Surrogate-model predictions (not simulated directly).

compound & symmetry & system & method & E$_{form}$ [eV] \\
\hline
Al5CN4 & R3m & neutral N vacancy, N-rich & ML-DFT-r2SCAN & 3.52 \\
Cu$_3$Pt$_2$Sr & P6/mmm, no. 191 & neutral Sr monovacancy, Sr-rich & ML-DFT-r2SCAN & 3.73 \\
K$_2$CaWO$_{10}$P$_2$ & C2, no. 5 & neutral O monovacancy, O-rich & ML-r2SCAN+U & 4.25 \\
Ti5Al4 & P63/mcm & neutral Al vacancy, Al-rich & ML-DFT-r2SCAN & 2.47 \\
CdK$_3$AsS & R-3m, no. 166 & neutral S monovacancy, S-rich & ML-r2SCAN+rVV10 & 4.22 \\
BaAl2S4 & I422 & neutral S vacancy, S-rich & ML-r2SCAN+rVV10 & 4.09 \\
Ca$_2$La$_2$GaBRh$_2$ & R3m, no. 160 & neutral Rh monovacancy, Rh-rich & ML-DFT-r2SCAN & 2.13 \\
CdCu$_2$SiTe$_4$ & I-42m, no. 121 & neutral Si monovacancy, Si-rich & ML-DFT-r2SCAN & 1.79 \\
AlSc$_3$As$_2$P$_2$ & I-42d, no. 122 & neutral As monovacancy, As-rich & ML-r2SCAN+rVV10 & 3.02 \\
HgSiN$_2$ & I-42d, no. 122 & neutral N monovacancy, N-rich & ML-DFT-r2SCAN & 1.90 \\
Pt$_3$Co$_3$Ga$_{10}$Zn$_6$Zr$_{12}$ & R-3m, no. 166 & neutral Co monovacancy, Co-rich & ML-DFT-r2SCAN & 1.27 \\
TiTm$_2$O$_5$ & Cmcm, no. 63 & neutral Ti monovacancy, Ti-rich & ML-DFT-r2SCAN & 14.51 \\
Ru$_2$FrO$_6$ & P-31m, no. 162 & neutral O monovacancy, O-rich & ML-DFT-r2SCAN & 1.83 \\
HgPd$_5$P & P4/mmm, no. 123 & neutral P monovacancy, P-rich & ML-DFT-r2SCAN & 3.34 \\
Mg$_2$LiKN$_2$ & C2/c, no. 15 & neutral N monovacancy, N-rich & ML-DFT-r2SCAN & 3.63 \\
CdZnGe$_2$Si$_4$ & I-4, no. 82 & neutral Zn monovacancy, Zn-rich & ML-DFT-r2SCAN & 1.89 \\
AlV$_2$C & P6$_3$/mmc, no. 194 & neutral C monovacancy, C-rich & ML-DFT-r2SCAN & 2.48 \\
Ti3WN4 & Pm-3m & neutral N vacancy, N-rich & ML-DFT-r2SCAN & 0.69 \\
BeB6C & Amm2 & neutral B vacancy, B-rich & ML-DFT-r2SCAN & 3.42 \\
ZrHf$_3$Sr$_4$O$_{12}$ & R3m, no. 160 & neutral O monovacancy, O-rich & ML-DFT-r2SCAN & 6.96 \\
Pb$_5$O$_4$ & P4/nmm, no. 129 & neutral O monovacancy, O-rich & ML-DFT-r2SCAN & 3.06 \\
Ba2CaMoO6 & Fm-3m & neutral Ca vacancy, Ca-rich & ML-r2SCAN+U & 8.86 \\
AgGdS$_2$ & P4$_1$2$_1$2, no. 92 & neutral Gd monovacancy, Gd-rich & ML-DFT-r2SCAN & 8.41 \\
WSb$_2$N$_4$ & P-6m2, no. 187 & neutral N monovacancy, N-rich & ML-DFT-r2SCAN & 1.08 \\
Cs6Na3V2SbTe12 & C2/c & neutral Na vacancy, Na-rich & ML-r2SCAN+rVV10 & 2.59 \\
Ga$_2$InTe$_3$ & C2/m, no. 12 & neutral Te monovacancy, Te-rich & ML-r2SCAN+rVV10 & 2.05 \\
Cd$_2$OS & Cm, no. 8 & neutral O monovacancy, O-rich & ML-DFT-r2SCAN & 2.58 \\
Ni$_3$Sc$_2$ & I4/mmm, no. 139 & neutral Sc monovacancy, Sc-rich & ML-DFT-r2SCAN & 2.53 \\
FeCuSe$_2$ & P-42m, no. 111 & neutral Cu monovacancy, Cu-rich & ML-DFT-r2SCAN & 0.56 \\
Ca6HfO8 & Fm-3m & neutral Ca vacancy, Ca-rich & ML-DFT-r2SCAN & 9.47 \\
Li$_2$Ge$_2$S$_5$ & C2/c, no. 15 & neutral S monovacancy, S-rich & ML-r2SCAN+rVV10 & 1.19 \\
PtLaSb$_2$ & P4/nmm, no. 129 & neutral La monovacancy, La-rich & ML-r2SCAN+rVV10 & 4.84 \\